tetragonal La$_{2}$SiO (P4/nmm) | ML-r²SCAN | plasma frequency 1.47 eV
monoclinic TaV$_{2}$Te$_{6}$ (C2/m) | ML-r2SCAN+rVV10 | plasma frequency 1.60 eV